Machine-learning estimates, not calculations

With ML-r2SCAN+rVV10, we obtain for a film of orthorhombic Sr2PdO3(001) on cubic HfO2(111) a work of separation W_sep of 0.65 J/m².

With ML-r2SCAN+rVV10, we obtain for the WSi-terminated W5Si3(110)–Pt(111) interface (remark: this method has passed no lab check, and failed one on pairs that react) a work of separation W_sep of 5.15 J/m².

With ML-r2SCAN+rVV10, we obtain for a film of hexagonal Cd(10-11) on cubic BP(110) (remark: this method failed a lab check: work of separation) a work of separation W_sep of 1.31 J/m².

Calculations on P213 PdGa(110) on Fd-3m LaPt2(110) with ML-r2SCAN+rVV10 yield a work of separation W_sep of 2.58 J/m².

With ML-r2SCAN+rVV10, we obtain for a film of tetragonal Ta2B(001) on cubic LuMg(100) a work of separation W_sep of 3.4 J/m².

With ML-r2SCAN+rVV10, we obtain for a film of NaCl-type PaN(111) on high-temperature hexagonal BaAl2O4(0001) (remark: this method failed a lab check: work of separation) a work of separation W_sep of 1.96 J/m².

Calculations on a film of tetragonal Sr2ZnN2(001) on cubic FeS2(100) with ML-r2SCAN+rVV10 yield a work of separation W_sep of 0.84 J/m².

With ML-r2SCAN+rVV10, we obtain for F-43m ZnS(110) on Immm CsO(011) a work of separation W_sep of 0.26 J/m².

Calculations on Pnna SnWO4(010) on R-3 ZnSnF6(01-12) with ML-r2SCAN+rVV10 yield a work of separation W_sep of 0.36 J/m².

Calculations on Pt(111) on NiSi(111) (MnP structure) with ML-r2SCAN+rVV10 (remark: this method has passed no lab check, and failed one on pairs that react) yield a work of separation W_sep of 4.1 J/m².

Calculations on Fm-3m Ag(100) on Ibam Ba2ZnBi2(010) with ML-r2SCAN+rVV10 (remark: this method failed a lab check: work of separation) yield a work of separation W_sep of 1.02 J/m².

With ML-r2SCAN+rVV10, we obtain for P63/mmc Mg(0001) on P-3m1 Rb2PtC2(10-10) (remark: this method failed a lab check: work of separation) a work of separation W_sep of 0.24 J/m².